Machine-learning estimates for real and hypothetical materials

[ML-GGA-PBEsol] Sc6PaAs3Se3 (space group R-3): electron-phonon resistivity at 300 K = 45 μΩ cm
[ML-r2SCAN with hybrid band edges] a-Zr0.7Tb0.3O1.85/4H-SiC interface (remark: a learned potential made the glass; this method failed a lab check; 4f levels left out): conduction band offset (barrier for electrons) = 0.3 eV
[ML-HSE] Ho2Te2S(010) surface (space group Imm2), from the bulk band edges (remark: 4f levels left out): ionisation energy = 5.5 eV
[ML-r²SCAN] Ni3Ge2Sb4W12Se32 (space group I4_1/amd): B0 = 49 GPa